Within ML-HSE06+SOC, the AlAsSb (Sb fraction 0.4375)/InAlAs (In fraction 0.5) interface, strained to InAs (001) (remark: this method failed a lab check) is found to have an electron barrier from AlAs<sub>0.5625</sub>Sb<sub>0.4375</sub> into In<sub>0.5</sub>Al<sub>0.5</sub>As of -0.39 eV.